Surrogate-model predictions

- Zn(0001) on Zr-terminated CaZrO3(010): surrogate r²SCAN+rVV10 (remark: this method failed a lab check: a work of adhesion's change between two substrates) work of separation 0.81 J/m²
- Sb(0001) deposited on HfSi2(001): surrogate r²SCAN+rVV10 work of separation 0.77 J/m²
- TiC(100) deposited on TbAs(100): surrogate r²SCAN+rVV10 work of separation 1.18 J/m²
- CuTe(001) deposited on LaCd(100): surrogate r²SCAN+rVV10 work of separation 1.82 J/m²